Estimates for ideal, clean interfaces

P4mm BaTiO3(100) on Pa-3 PtP2(100) / estimated r2SCAN+rVV10 / separation work: 1.32 J m⁻²
Imma BaAg<sub>2</sub>(011) on Pnma SrCO<sub>3</sub>(001) / estimated r2SCAN+rVV10 (remark: this method failed a lab check: work of separation) / separation work: 1.01 J m⁻²
R-3m HgIn(10-14) on Fm-3m Au(111) / estimated r2SCAN+rVV10 / separation work: 1.77 J m⁻²
P4/mmm FePt(101) on R-3m CsICl<sub>2</sub>(10-11) / estimated r2SCAN+rVV10 (remark: this method failed a lab check: work of separation) / separation work: 1.42 J m⁻²
I-4 Zr<sub>3</sub>Te(110) on P6<sub>3</sub>/mmc Sr(10-11) / estimated r2SCAN+rVV10 / separation work: 1.7 J m⁻²
P4<sub>2</sub>/mnm RuO<sub>2</sub>(101) on P6/mmm ThIr<sub>5</sub>(0001) / estimated r2SCAN+rVV10 / separation work: 3.51 J m⁻²
P42/mnm RuO2(100) on C2/m Ga2O3(100) / estimated r2SCAN+rVV10 (remark: this method failed a lab check: work of separation) / separation work: 1.09 J m⁻²
P6<sub>3</sub>/mmc Co(10-10) on Fddd RuAl<sub>2</sub>(101) / estimated r2SCAN+rVV10 (remark: this method failed a lab check: work of separation) / separation work: 4.09 J m⁻²
P2<sub>1</sub>/m Bi<sub>2</sub>In<sub>4</sub>S<sub>9</sub>(001) on F-43m BP(110) / estimated r2SCAN+rVV10 / separation work: 1.08 J m⁻²
Pnma ZrPtGe(100) on I-42m Cu<sub>2</sub>WS<sub>4</sub>(001) / estimated r2SCAN+rVV10 (remark: this method failed a lab check: work of separation) / separation work: 2.09 J m⁻²
P6/mmm NbB<sub>2</sub>(10-11) on Fm-3m Na<sub>2</sub>Te(111) / estimated r2SCAN+rVV10 (remark: this method failed a lab check: work of separation) / separation work: 0.69 J m⁻²
Pm-3m HoTl(100) on P4/mbm RbAlF<sub>4</sub>(111) / estimated r2SCAN+rVV10 (remark: this method failed a lab check: work of separation) / separation work: 0.98 J m⁻²